Estimates for ideal, clean interfaces

Pnma PtGe(101) on Cmcm Y3Ge4(001) was studied in surrogate r2SCAN+rVV10, where its work of separation equals 2.3 J/m².
Within surrogate r2SCAN+rVV10, the ytterbium(111)/rhombohedral copper aluminum oxide (01-12) interface (remark: this method failed a lab check: work of separation) is found to have a work of separation of 1.2 J/m².